Estimates, from a fitted model

compound | ML-estimated bulk modulus K [GPa]
Rh2DyO2C [I4/mmm, no. 139] = 168
GaTi5Ge2 = 126
HoO = 149
Zr3Si2Sn = 128
B0.05Ge0.95 = 77
NbEuS4 = 62
Sc12Mn4Y = 67
Bi2TeBr = 37.1
Ni5Pt8 = 244
Ni2S = 139
MoCeO4 [I4_1/amd, no. 141] = 120
Al2Si0.935O4.27F1.73H0.408 [Pnma] = 155
Mn1.8468Sr0.5832Fe0.47Ca0.12Al1.98Si3O12 = 176
Nb3.5Fe1.5Sn3 = 142
RhAl3 = 138
Bi2Mn2Sr = 37.1